Estimated by a model fitted to DFT

1. monoclinic Ga2O3, nearest-neighbour configuration of W on the Ga sublattice and an extra H atom between lattice sites: surrogate HSE06 (remark: shallow levels aren't counted) E(+3/+2) − E_VBM 2.03 eV
2. 2H-MoS2 (P63/mmc), 1NN complex of a vacancy left by a missing S atom with Sr on the Mo sublattice: ML-predicted HSE06 binding energy (positive if they attract) (between neutral defects) 1.6 eV
3. cubic Sc2O3 (Ia-3), Ta on Sc's site next to interstitial C: surrogate HSE06 (remark: shallow levels aren't counted) transition level above valence band (+2/0) 3.16 eV
4. AlN (P63mc), interstitial Pd diffusion, wurtzite, charge +1: ML-estimated r2SCAN hopping barrier for long-range diffusion 1.08 eV
5. β-Si3N4, complex of barium at a silicon site and a Se_N substitution: surrogate HSE06 energy gain upon Ba_Si(+1) + Se_N(+1) → Ba_Si–Se_N(+2) 0.78 eV
6. Hf0.5Zr0.5O2 in hafnia's polar orthorhombic form, with Hf and Zr in alternate (001) planes, nearest-neighbour configuration of the Co_i defect and a single Al atom replacing Zr: ML-predicted HSE06 binding energy (positive if they attract) (Al_Zr(0) + Co_i(+3) → Al_Zr–Co_i(+3)) 1.57 eV
7. GeO2, mobile interstitial La with charge +3, rutile: ML-predicted r2SCAN migration energy 1.83 eV
8. Ge-I, interstitial O beside a S atom occupying a Ge site: ML-HSE06 (remark: shallow levels aren't counted) ε(+1/0) − E_V 0.3 eV
9. bixbyite Y2O3, complex of Ga at an O site and In substituting for Y: estimated HSE06 binding energy (positive if they attract) (Ga_O(-1) + In_Y(-2) → Ga_O–In_Y(-3)) 0.49 eV
10. sinoite (Si2N2O), V_O-Cu_i complex: ML-HSE06 (remark: shallow levels aren't counted) position of the +2/+1 level above the VBM 0.5 eV
11. C (Fd-3m), interstitial F next to a H_i interstitial: ML-HSE06 (remark: shallow levels aren't counted) ε(-1/-2) − E_V 5.04 eV
12. HfO2 (P21/c), migration of interstitial Al, monoclinic, charge +1: surrogate HSE06 kinetic barrier to long-range diffusion 2.6 eV
13. 4H-SiC, Br_Si substitutional defect adjacent to one P atom in place of a host C atom: ML-predicted HSE06 (remark: shallow levels aren't counted) thermodynamic +1/0 level above the valence band 1.99 eV
14. ZrSiO4 (I41/amd), vanadium migration by the interstitial mechanism, zircon-type, charge +5: surrogate DFT-r2SCAN migration barrier 0.94 eV
15. tetragonal rutile SnO2, substitutional K on the Sn site directly beside substitutional Cl on the O site: surrogate HSE06 binding energy with pair and constituents neutral 3.74 eV
16. hafnon (HfSiO4), substitutional Cu on the Hf sublattice paired with a Si_Hf substitution: ML-HSE06 binding energy when E_F lies at the valence band's top 0.28 eV